Estimated by a model fitted to DFT

crystal, symmetry, system, functional, remark, result
HfO2, Pca21, single H interstitial and Ni on the Hf sublattice on neighbouring sites, ML-predicted HSE06, shallow levels aren't counted, transition level above valence band (+1/-1) 1.36 eV
4H-SiC, P63mc, interstitial sodium beside antimony replacing a silicon atom, ML-estimated HSE06, -, pair binding energy (Sb_Si(+1) + Na_i(+1) + 2 e⁻ → Sb_Si–Na_i(0)) 0.19 eV
alpha-Al2O3, -, interstitial Cu adjacent to the Ni interstitial, ML-predicted HSE06, shallow levels aren't counted, transition level above valence band (+4/+3) 1.96 eV
wurtzite AlN, -, single Zr atom replacing Al paired with W occupying one Al site at nearest-neighbour distance, surrogate HSE06, shallow levels aren't counted, +4/+3 thermodynamic level (from VBM) 0.96 eV
germanium, -, complex of an As_Ge substitution and W substituting for Ge, ML-HSE06, shallow levels aren't counted, location of ε(+2/+1) above the valence band edge 0.02 eV
silicon, -, Se in place of one Si atom next to Zr replacing a Si atom, ML-estimated HSE06, shallow levels aren't counted, location of ε(+1/0) above the valence band edge 0.74 eV
β-Si3N4, P63/m, P_Si-Cr_i pair, ML-HSE06, -, binding energy at E_F = the conduction band's bottom 1.45 eV
α-quartz SiO2, -, "nearest-neighbor pair of an extra, interstitial Si atom and a vacancy on the O site", ML-estimated HSE06, shallow levels aren't counted, transition level below conduction band (+2/+1) 4.43 eV